Machine-learning estimates, not calculations

[ML-HSE] alpha-Al2O3 (R-3c), Zn on Al's site next to interstitial O (remark: shallow levels aren't counted): (+1/0) CTL above the VBM = 0.84 eV